Compound, Space group, Theory, Remark, Highest phonon wavenumber at q = 0 (without LO–TO splitting) [cm^-1]
Ba7Mn7Mo7RhSe30, "P2_1/c, No. 14", ML-r²SCAN+rVV10, without LO-TO splitting, 317
Nb2Ni2O7, "C2/m, No. 12", ML-r²SCAN+U, without LO-TO splitting, 923
Ag5Nb5WO18, P3, ML-r²SCANh, without LO-TO splitting, 938
AgBaGaIn2, "Im-3m, No. 229", ML-r²SCAN, without LO-TO splitting, 165
LuMoO6Sb, "P2_12_12_1, No. 19", ML-HSE06, without LO-TO splitting, 943
C6H4CuBr6O2, "P2_1/m, No. 11", ML-r²SCAN+rVV10, without LO-TO splitting, 3198
Er2SrTe4, "R-3m, No. 166", ML-r²SCAN+rVV10, without LO-TO splitting, 159
AlAsSe4, "I222, No. 23", ML-r²SCAN+rVV10, without LO-TO splitting, 395